Estimates, from a fitted model

For each compound: ML-estimated elastic constant C12 [GPa]; ML-estimated atomic volume [Å³]
magnesium hexafluorostannate (MgSnF6) [R-3, rhombohedral] = 6.3 13.5
Cr0.4Pd0.6 = 111 14.4
Zr0.85Sb0.15C0.94 = 114 13.8
ZnIr = 177 13.8
Er0.9Dy0.1 = 28.8 31
Hf1.1Co0.9 [Pm-3m] = 108 16.2
Mg0.33Nb0.67PbO3 = 75 13.4
MgNb2Pb3S9 = 29.1 22
Mg2Zn3Cd2S7 = 50 22
Ti0.84V0.16 = 91 16.9